Surrogate-model predictions

bixbyite Y2O3, substitutional Zr on the Y sublattice beside Sn at an Y site | ML-HSE06 (remark: shallow levels aren't counted) | E(+2/0) − E_VBM 3.7 eV
corundum (Al2O3), Sn on Al's site next to interstitial Mn | estimated HSE06 (remark: shallow levels aren't counted) | E(+4/+3) − E_VBM 1.15 eV
α-quartz SiO2, 1NN complex of a single Zr atom replacing Si with a single C interstitial | ML-predicted HSE06 (remark: shallow levels aren't counted) | +1/0 charge-state transition energy above the VBM 3.38 eV
wurtzite AlN, B on Al's site next to interstitial O | ML-predicted HSE06 (remark: shallow levels aren't counted) | ε(+1/0) above the valence band maximum 0.78 eV
hafnon (HfSiO4), one Al atom in place of a host Hf atom immediately neighbouring substitutional Ag on the Hf site | ML-HSE06 (remark: shallow levels aren't counted) | ε(-3/-4) above the valence band maximum 2.7 eV
alpha-BeO, Cr_i-Cr_i complex | ML-predicted HSE06 (remark: shallow levels aren't counted) | -2/-4 thermodynamic level (from VBM) 9.43 eV
c-Si, Pd on Si's site next to interstitial Ni | estimated HSE06 (remark: shallow levels aren't counted) | 0/-1 charge-state transition energy above the VBM 0.83 eV
h-BN (P63/mmc), Hf on B's site next to Y on B's site | ML-predicted HSE06 (remark: shallow levels aren't counted) | (0/-1) level measured from the valence band maximum 4.36 eV
molybdenite (MoS2) (P63/mmc), interstitial Fe next to interstitial Li | ML-predicted HSE06 (remark: shallow levels aren't counted) | energy of the +2/+1 transition above the valence band top 0.85 eV
monoclinic HfO2, Ti at a Hf site paired with a Mn_i interstitial | estimated HSE06 (remark: shallow levels aren't counted) | ε(-1/-2) referenced to the valence band edge 4.83 eV
4H-SiC (P63mc), vanadium (V, which isn't a vacancy) on C's site next to interstitial F | surrogate HSE06 (remark: shallow levels aren't counted) | (0/−) level relative to the valence band maximum 2.45 eV
wurtzite GaN, In on Ga's site next to a vacancy of Ga | ML-HSE06 (remark: shallow levels aren't counted) | +1/0 level, VBM-referenced 0.69 eV
beta-Ga2O3, Sn substituting for Ga adjacent to the Mn_i defect | estimated HSE06 (remark: shallow levels aren't counted) | transition level above valence band (+2/+1) 3.15 eV
bixbyite In2O3, nearest-neighbor pair of interstitial O and a Na_i interstitial | surrogate HSE06 (remark: shallow levels aren't counted) | position of the +2/+1 level above the VBM 0.55 eV
bulk 2H-WS2, nearest-neighbour configuration of substitutional Se on the S site and the Na-on-W substitution | ML-predicted HSE06 (remark: shallow levels aren't counted) | ε(-1/-2) above the valence band maximum 0.77 eV
Cu2O (Pn-3m), Mn occupying one Cu site immediately neighbouring interstitial Na | estimated HSE06 (remark: shallow levels aren't counted) | transition level above valence band (+2/+1) 0.85 eV
monoclinic ZrO2 (P21/c), N substituting for O adjacent to the Li-on-Zr substitution | ML-estimated HSE06 (remark: shallow levels aren't counted) | transition level above valence band (+5/+4) 0.49 eV
cubic diamond (C), potassium atom at an interstitial site beside a vacant carbon site | estimated HSE06 (remark: shallow levels aren't counted) | transition level above valence band (+1/0) 0.91 eV
InGaZnO4 (P2/m), nearest-neighbour pair of an interstitial Fe atom and Mn occupying one Ga site, an ordered alloy | estimated HSE06 (remark: shallow levels aren't counted) | +2/+1 level, VBM-referenced 1.72 eV
zinc-blende GaAs, Hf_Ga-Li_Ga pair | surrogate HSE06 (remark: shallow levels aren't counted) | transition level above valence band (0/-1) 0.03 eV
Hf0.5Zr0.5O2 in hafnia's polar orthorhombic form, with Hf and Zr in alternate (001) planes, single Ca atom replacing Hf and H at an interstitial site side by side | ML-predicted HSE06 (remark: shallow levels aren't counted) | +1/-1 charge-state transition energy above the VBM 0.98 eV
zinc-blende ZnS, barium in place of one zinc atom next to gallium replacing a sulfur atom | ML-predicted HSE06 (remark: shallow levels aren't counted) | E(+1/0) − E_VBM 1.2 eV
alpha-quartz GeO2 (P3121), Al_Ge-Ni_i pair | ML-predicted HSE06 (remark: shallow levels aren't counted) | ε(0/-1) − E_V 3.81 eV
antiferrodistortive SrTiO3, W_Ti-Zn_Sr pair | estimated HSE06 (remark: shallow levels aren't counted) | +2/+1 ionization level above the VBM 3.07 eV
orthorhombic Si2N2O, Ga_Si-Zr_Si complex | surrogate HSE06 (remark: shallow levels aren't counted) | location of ε(+1/0) above the valence band edge 0.09 eV
β-Si3N4 (P63/m), Nb_Si substitutional defect immediately neighbouring one C atom in place of a host Si atom | surrogate HSE06 (remark: shallow levels aren't counted) | thermodynamic charge transition level (-4/-5) from the valence band 5.76 eV
c-BAs, nearest-neighbour pair of a vacancy on the As sublattice and the Re_B substitutional defect | ML-HSE06 (remark: shallow levels aren't counted) | transition level for +1/0 relative to the VBM 0.85 eV